Estimated by a model fitted to DFT

Task: estimate the surrogate r2SCAN+rVV10 result for Pt(100) [Fm-3m] on top of Ni2Ge(001) [Pnma].
Answer: ideal work of separation 4.13 J/m²

Task: estimate the surrogate r2SCAN+rVV10 result for CrSb(10-10) [P63/mmc] on top of Ti2GaC(0001) [P63/mmc].
Answer: ideal work of separation 3.11 J/m²

Task: estimate the surrogate r2SCAN+rVV10 result for WB2(0001) [P63/mmc] on top of NbRu(111) [P4/mmm].
Answer: ideal work of separation 5.07 J/m²

Task: estimate the surrogate r2SCAN+rVV10 result for AuZn(100) [Pm-3m] on top of BaHCl(001) [P4/nmm] (remark: this method failed a lab check: work of separation).
Answer: ideal work of separation 0.46 J/m²